AgInBeMgSe$_4$ in I$\bar{4}$2m by ML-r²SCAN and r²SCAN+rVV10 → static dielectric constant 8.9
amorphous Ge85Si15 oxide by ML-r²SCAN with HSE06's shift (remark: a learned potential made the glass; this method failed a lab check) → estimated Tauc gap 5.10 eV
(ZnO)0.69(HfO2)0.2(WO3)0.11 glass by ML-r²SCAN+rVV10 (remark: a learned potential made the glass) → Young's modulus 92 GPa
Ag$_6$VNbS$_8$ (silver vanadium niobium sulfide) in P$\bar{4}$m2 by ML-r²SCAN and r²SCAN+rVV10 → static dielectric constant 5.49